Surrogate-model predictions:

When Al0.0625Ga0.9375As0.8125Sb0.1875/In0.5Al0.125Ga0.375As0.6875P0.3125 on GaAs(001) is calculated with ML-HSE06+SOC (remark: this method failed a lab check), the valence band offset (first layer relative to the second layer) is 0.33 eV.
We ran ML-HSE06+SOC on the interface of Al0.1875Ga0.8125As0.75P0.25 with In0.125Al0.5625Ga0.3125P, pseudomorphic on GaAs(001) (remark: this method failed a lab check) and found that its valence band offset (first layer relative to the second layer) is 0.50 eV.